Neural-network predictions for real and hypothetical materials

Calculations on Fe<sub>10</sub>Ge<sub>4</sub>Bi<sub>2</sub>C [Cm] with ML-r2SCAN+rVV10 yield an elastic constant C<sub>44</sub> of 39 GPa.

With ML-r2SCAN+U, we obtain for AgTi<sub>2</sub>TeO<sub>6</sub> [P1] an elastic constant C<sub>44</sub> of 28 GPa.

With ML-DFT (r2SCAN), we obtain for Ba<sub>2</sub>SrIn<sub>2</sub>O<sub>6</sub> [I4/mmm] an elastic constant C<sub>44</sub> of 39 GPa.

Calculations on La<sub>3</sub>NiGaS<sub>7</sub> [P6<sub>3</sub>] with ML-r2SCAN and HSE06 yield an elastic constant C<sub>44</sub> of 34 GPa.

With ML-r2SCAN+U, we obtain for Ba<sub>5</sub>Cu<sub>5</sub>O<sub>14</sub> [C2/m] an elastic constant C<sub>44</sub> of 29 GPa.

Calculations on V<sub>4</sub>WMo [F-43m] with ML-DFT (r2SCAN) yield an elastic constant C<sub>44</sub> of 92 GPa.

With ML-DFT (r2SCAN), we obtain for Ni2TaAs [Fm-3m] an elastic constant C<sub>44</sub> of 56 GPa.

Calculations on TaRhPtCu [C2] with ML-DFT (r2SCAN) yield an elastic constant C<sub>44</sub> of 122 GPa.

With ML-DFT (r2SCAN), we obtain for La<sub>4</sub>Ag<sub>3</sub>Mg [P4/mmm] an elastic constant C<sub>44</sub> of 25 GPa.

With ML-r2SCAN+rVV10, we obtain for CuSb2Se [P3m1] an elastic constant C<sub>44</sub> of 18 GPa.

With ML-r2SCAN+rVV10 and r2SCAN, we obtain for Cs3SmP2S8 [P21] an elastic constant C<sub>44</sub> of 9 GPa.

Calculations on Eu<sub>4</sub>H<sub>8</sub>Br<sub>3</sub>ClO<sub>8</sub> [Pnma] with ML-DFT (r2SCAN) yield an elastic constant C<sub>44</sub> of 22 GPa.